Machine-learning estimates, not calculations

ML-predicted r²SCAN gives interstitial gold diffusion in Te1 Zn1 (1+ charge state) a migration barrier of 0.38 eV.
surrogate r²SCAN gives vacancy-assisted diffusion of substitutional arsenic on carbon sites in 3C-SiC (No. 216) (2+ charge state) a migration barrier of 6.18 eV.
ML-r²SCAN predicts that Mn migration by the interstitial mechanism in Ga2O3 (C2/m) (β-phase, charge 0) has a migration barrier of 0.07 eV.
ML-predicted HSE gives interstitial carbon diffusion in Mg1 O1 (2- charge state) a migration barrier of 2.27 eV.